{"compound": "SiGe (18.75% Ge)/Si heterojunction on Si₀.₂₅Ge₀.₇₅(001)", "method": "ML-HSE06 with spin–orbit coupling", "remark": "this method failed a lab check", "conduction band offset ΔE_c (positive if lower in Si₀.₈₁₂₅Ge₀.₁₈₇₅) [eV]": -0.14}
{"compound": "SiC", "space_group": "P3m1", "system": "B on C's site", "method": "ML-hybrid DFT (HSE06)", "remark": "further charges may be stable", "acceptor level (0/1−) above E_v [eV]": 0.77}